Values estimated by a neural network for possibly hypothetical materials (not simulated directly).

ML-r2SCAN meta-GGA predicts that MoCr<sub>2</sub>B<sub>4</sub> (No. 71) has a reflectivity at 450 nm of 49.7 %.

ML-r2SCAN meta-GGA gives Sr<sub>2</sub>La<sub>2</sub>Mg<sub>10</sub>Ga<sub>21</sub> (No. 74) a reflectivity at 450 nm of 69.8 %.

ML-r2SCAN meta-GGA gives BaAuZn<sub>2</sub> (No. 166) a reflectivity at 450 nm of 46.1 %.

ML-r2SCAN meta-GGA gives Ca3Sc3Si10 (Cmmm) a reflectivity at 450 nm of 50.3 %.

ML-r2SCAN meta-GGA gives Zn<sub>2</sub>Be<sub>17</sub> (No. 164) a reflectivity at 450 nm of 53.1 %.

ML-r2SCAN meta-GGA gives CaLa3Mg12Cu4Sn (C2) a reflectivity at 450 nm of 61.0 %.

ML-r2SCAN+rVV10 gives CuSnP<sub>10</sub>Rh<sub>12</sub> (No. 31) a reflectivity at 450 nm of 48.7 %.

ML-r2SCAN+rVV10 gives La<sub>8</sub>PbTe<sub>4</sub>S<sub>3</sub> (No. 166) a reflectivity at 450 nm of 25.0 %.

ML-r2SCAN meta-GGA gives Ru<sub>2</sub>Sb<sub>3</sub>Te (No. 6) a reflectivity at 450 nm of 48.3 %.

ML-r2SCAN meta-GGA predicts that Ba<sub>3</sub>Zn<sub>4</sub>Al<sub>4</sub> (No. 217) has a reflectivity at 450 nm of 55.6 %.

ML-r2SCAN meta-GGA predicts that HoTa<sub>4</sub>Ge<sub>2</sub>Rh<sub>12</sub> (No. 194) has a reflectivity at 450 nm of 55.8 %.

ML-r2SCAN meta-GGA gives La<sub>4</sub>Ir<sub>2</sub>Sb (No. 63) a reflectivity at 450 nm of 44.2 %.

ML-r2SCAN meta-GGA gives BaIr<sub>2</sub>In<sub>2</sub>B (No. 12) a reflectivity at 450 nm of 42.2 %.

ML-r2SCAN meta-GGA gives Au5Pt10Si16 (F-43m) a reflectivity at 450 nm of 45.6 %.

ML-r2SCAN meta-GGA gives CrNiRhZn (No. 99) a reflectivity at 450 nm of 54.5 %.

ML-r2SCAN+U predicts that LaSn<sub>3</sub>Ti<sub>4</sub>O<sub>12</sub> (No. 204) has a reflectivity at 450 nm of 19.8 %.